However they are worded, all statements below give machine-learned estimates of the named method's results, not calculations or measurements. Some random noise has been added.

In the ML-predicted HSE06 description of Se on a host lattice site as a nearest neighbour of an extra vanadium atom between lattice sites in germanium, the binding energy (drop in energy from two distant neutral defects to one neutral pair) is 1.2 eV.
Estimated pairwise binding energy for one Ni atom in an interstitial position paired with Hf at an interstitial site at nearest-neighbour distance in Si (Fd-3m) (remark: all defects neutral) (ML-predicted HSE06): 1.35 eV.
In ML-predicted HSE06, the trapping energy (energy released when the neutral cluster binds one more neutral interstitial) associated with a vacancy whose nearest neighbours include two As in silicon with one Li atom in an interstitial position attached is 1.85 eV.
For the S interstitial and a single Ca atom replacing Ge side by side in Ge, the association energy (energy released on pairing, with all species neutral) expected from ML-predicted HSE06 is 1.8 eV.
With ML-predicted HSE06, the association energy (energy released on pairing, with all species neutral) for Ni at a site normally held by Ge next to Au substituting for Ge in SiGe (F-43m) is about 0.6 eV.
Method: ML-predicted HSE06; property: total binding energy (fully separated minus clustered, neutral charge states throughout); structure: the NGe2V cluster in Si (Fd-3m); value: 3.1 eV.
Using ML-predicted HSE06, we find that the binding energy (drop in energy from two distant neutral defects to one neutral pair) for a substitutional N atom paired with Mg on a host lattice site at nearest-neighbour distance in silicon is 2.8 eV.
The ML-predicted HSE06 prediction for the binding energy (neutral pair relative to its separate neutral parts, positive if bound) of the nearest-neighbour configuration of an interstitial Hf atom and the P-on-Ge substitution in Ge is 1.3 eV.
With ML-predicted HSE06, the defect-pair binding energy (all species neutral, positive for attraction) for Ni occupying one Si site and a single Ca atom replacing Si side by side in SiGe, ordered as zinc blende (the real alloy is random) is 0.9 eV.
Entry for Fe on the Si sublattice directly beside substitutional Re on the Si site in SiGe, ordered as zinc blende (the real alloy is random): ML-predicted HSE06 binding energy (neutral pair relative to its separate neutral parts, positive if bound) = 0.20 eV.
